Surrogate-model predictions

rhombohedral Y$_{2}$C(10$\bar{1}$4)/orthorhombic HfSi(110) interface | surrogate r2SCAN+rVV10 | work of separation 2.1 J/m²
Pm-3m Na3OCl(100) on Pnnm RuAs2(101) | surrogate r2SCAN+rVV10 | work of separation 1.4 J/m²
rhombohedral NaRhO$_{2}$(10$\bar{1}$4)/cubic ScN(100) interface | surrogate r2SCAN+rVV10 | work of separation 3 J/m²
Pbca PdSe2(001) on Fm-3m MgO(100) | surrogate r2SCAN+rVV10 | work of separation 0.6 J/m²
I-4 Cu2ZnGeTe4(001) on P213 ZrOS(100) | surrogate r2SCAN+rVV10 | work of separation 1.4 J/m²
P-3m1 Ag2F(01-11) on Immm LiC(101) | surrogate r2SCAN+rVV10 (remark: this method failed a lab check: work of separation) | work of separation 0.8 J/m²
P63/mmc Ti(0001) on F-43m ZnS(110) | surrogate r2SCAN+rVV10 (remark: this method failed a lab check: work of separation) | work of separation 2.7 J/m²
bcc V(110)/bcc Na(100) interface | surrogate r2SCAN+rVV10 | work of separation 1.2 J/m²
L12 VRh$_{3}$(110)/cubic LiBr(100) interface | surrogate r2SCAN+rVV10 (remark: this method failed a lab check: work of separation) | work of separation 0.9 J/m²
cubic YIr$_{2}$(110)/TiO$_{2}$(101) [I4$_{1}$/amd] interface | surrogate r2SCAN+rVV10 (remark: this method failed a lab check: work of separation) | work of separation 1.9 J/m²
α-Ta(100)/orthorhombic Sr$_{2}$Si(100) interface | surrogate r2SCAN+rVV10 (remark: this method failed a lab check: work of separation) | work of separation 1.5 J/m²
fcc Cu(100)/cubic SrO(100) interface | surrogate r2SCAN+rVV10 (remark: this method failed a lab check: work of separation) | work of separation 0.9 J/m²
I4/mcm Ta2B(001) on P63cm GdInO3(10-10) | surrogate r2SCAN+rVV10 (remark: this method failed a lab check: work of separation) | work of separation 2.6 J/m²
hexagonal AuSn(10$\bar{1}$1)/face-centered cubic Ni(110) interface | surrogate r2SCAN+rVV10 | work of separation 3.2 J/m²
Fm-3m Pd(100) on Fm-3m HoS(100) | surrogate r2SCAN+rVV10 | work of separation 2.9 J/m²
fcc Pb(111)/monoclinic Co$_{2}$Al$_{9}$(101) interface | surrogate r2SCAN+rVV10 | work of separation 1.8 J/m²
orthorhombic TiSi(110)/orthorhombic RbO(001) interface | surrogate r2SCAN+rVV10 (remark: this method failed a lab check: work of separation) | work of separation 0.4 J/m²
fcc Au(110)/monoclinic Nb$_{2}$Se(001) interface | surrogate r2SCAN+rVV10 | work of separation 1.4 J/m²
P63/mmc Nb2GaC(10-10) on Pm-3m ThTe(110) | surrogate r2SCAN+rVV10 | work of separation 1.7 J/m²
Pm-3m SrMg(111) on P63/mmc Sc2O2S(0001) | surrogate r2SCAN+rVV10 (remark: this method failed a lab check: work of separation) | work of separation 0.9 J/m²
Fm-3m Au(100) on I4/mcm SrS2(112) | surrogate r2SCAN+rVV10 (remark: this method failed a lab check: work of separation) | work of separation 1.1 J/m²
tetragonal Ir$_{3}$Si(110)/monoclinic Ta$_{2}$O$_{5}$(110) interface | surrogate r2SCAN+rVV10 (remark: this method failed a lab check: work of separation) | work of separation 1.6 J/m²
Sr(001)/SrMoO$_{4}$(001) (scheelite type) interface | surrogate r2SCAN+rVV10 (remark: this method failed a lab check: a work of adhesion's change between two substrates) | work of separation 0.8 J/m²
B2 PrMg(100)/tetragonal Ba$_{2}$OTe(001) interface | surrogate r2SCAN+rVV10 (remark: this method failed a lab check: work of separation) | work of separation 0.4 J/m²
cubic CoAl(100)/trigonal Ti$_{2}$O(01$\bar{1}$1) interface | surrogate r2SCAN+rVV10 | work of separation 4.9 J/m²
Pm-3m MgAu(111) on Cmcm CaAg(010) | surrogate r2SCAN+rVV10 | work of separation 1.8 J/m²
Pm-3m CoGa(110) on P-3m1 SrZn2As2(0001) | surrogate r2SCAN+rVV10 (remark: this method failed a lab check: work of separation) | work of separation 1.5 J/m²
Pnma SrGd2O4(001) on P-3m1 Ba3MgNb2O9(11-20) | surrogate r2SCAN+rVV10 | work of separation 2 J/m²
rhombohedral Bi$_{4}$Se$_{3}$(0001)/TiSi$_{2}$(001) [Fddd] interface | surrogate r2SCAN+rVV10 | work of separation 0.8 J/m²
cubic HfRu(110)/orthorhombic Bi$_{2}$SiO$_{5}$(100) interface | surrogate r2SCAN+rVV10 (remark: this method failed a lab check: work of separation) | work of separation 3.4 J/m²
tetragonal InGaAs$_{2}$(112) [zincblende (110)]/cubic SrCl$_{2}$(110) interface | surrogate r2SCAN+rVV10 | work of separation 0.3 J/m²
hexagonal NbB$_{2}$(10$\bar{1}$1)/TiO$_{2}$(110) [P4$_{2}$/mnm] interface | surrogate r2SCAN+rVV10 (remark: this method failed a lab check: work of separation) | work of separation 1 J/m²